Al<sub>10</sub>Mo<sub>3</sub>Ir<sub>5</sub> (P4<sub>2</sub>/nmc) by ML-r²SCAN, quasi-harmonic to first order -> mean linear thermal expansion at 300 K by r2SCAN 7.3 10⁻⁶/K
junction between Si and Ge<sub>0.40625</sub>Si<sub>0.59375</sub> (substrate: GaAs(110)) by ML-HSE06 with spin–orbit coupling (remark: this method failed a lab check) -> electron barrier from the first layer into the second 0.24 eV
Sn<sub>4</sub>TeSe<sub>4</sub>(001) slab (I4/m) by ML-r²SCAN+rVV10 -> surface energy 0.30 J/m2
β-Ga<sub>2</sub>O<sub>3</sub>(100)/ScSn<sub>2</sub> interface by ML-r²SCAN with HSE06 band edges (remark: this method failed a lab check) -> electron barrier 0.10 eV
amorphous Zr<sub>0.52</sub>Ge<sub>0.48</sub>O<sub>2</sub> by ML-r²SCAN with HSE06's shift (remark: a learned potential made the glass; this method failed a lab check) -> predicted Tauc gap 5.15 eV
SiO<sub>2</sub> (C2/c), Pt<sub>O</sub> center by ML-r²SCAN with HSE06 band edges (remark: further charges may be stable) -> transition level above valence band (0/-1) 5.55 eV
C8H9ClO2 (Pnma), (221) surface by ML-r²SCAN+rVV10 -> ionization energy 5.70 eV
amorphous Ge<sub>0.38</sub>Si<sub>0.32</sub>Te<sub>0.3</sub> by ML-r²SCAN with HSE06's shift (remark: a learned potential made the glass; this method failed a lab check) -> predicted Tauc gap 0.60 eV
TiN(001) on MgGa2O4(001) (spinel structure) by ML-r²SCAN+rVV10 with HSE06 band edges -> electron barrier 0.45 eV
amorphous Ni85Ta15 by ML-r2SCAN meta-GGA (remark: a learned potential made the glass; the modulus is about 15% above a fully relaxed glass's) -> Young's modulus 138 GPa
amorphous Hf52Al32Si16 oxynitride with 80% N by ML-r²SCAN+rVV10 (remark: a learned potential made the glass) -> formation energy -1.86 eV/atom
SrNiO<sub>2</sub> (R-3m) by ML-r²SCAN+U -> hole mass 1.89 m_e
La(001) on a Li<sub>2</sub>CO<sub>3</sub>(001) substrate by ML-r²SCAN+rVV10 (remark: this method failed a lab check) -> work of separation 0.59 J/m²
MgCdSi<sub>2</sub>As<sub>4</sub> (I-4) by ML-r2SCAN meta-GGA -> mean lattice thermal conductivity with one isotope of each element at 300 K by the Boltzmann equation in r2SCAN 10.3 W/(m K)
NaZn<sub>2</sub>S<sub>2</sub>I (P3m1) by ML-r2SCAN meta-GGA -> shear modulus 17.4 GPa
Pt6AuSn (C2/m) by ML-r2SCAN meta-GGA -> plasma frequency 4.31 eV
amorphous Ta46B30Nb24 oxide by ML-r²SCAN with HSE06's shift (remark: a learned potential made the glass; this method failed a lab check) -> predicted Tauc gap 4.47 eV
Li<sub>3</sub>Sc<sub>3</sub>PtS<sub>8</sub> (R-3m) by ML-r²SCAN+rVV10 -> hole mass 1.01 m_e
CaTi4O9 (P212121) by ML-PBEsol+U -> electronic permittivity 5.44
Pd<sub>2</sub>PtBi<sub>2</sub> (R-3m) by ML-HSE06 hybrid DFT -> predicted band gap 0.00 eV
Ag<sub>3</sub>BiO<sub>4</sub>(110) slab (P-43n) by ML-r2SCAN meta-GGA -> adsorption energy of O by r2SCAN 2.85 eV
amorphous Ge<sub>0.31</sub>Te<sub>0.17</sub>Se<sub>0.52</sub> by ML-r²SCAN with HSE06's shift (remark: a learned potential made the glass; this method failed a lab check) -> predicted Tauc gap 1.17 eV
junction between In<sub>0.375</sub>Ga<sub>0.625</sub>As<sub>0.125</sub>Sb<sub>0.875</sub> and InP (substrate: InP(110)) by ML-HSE06 with spin–orbit coupling (remark: this method failed a lab check) -> hole barrier from the first layer into the second 1.38 eV
TaTi5Co6 (Cmmm) by ML-r2SCAN meta-GGA -> plasma frequency 3.89 eV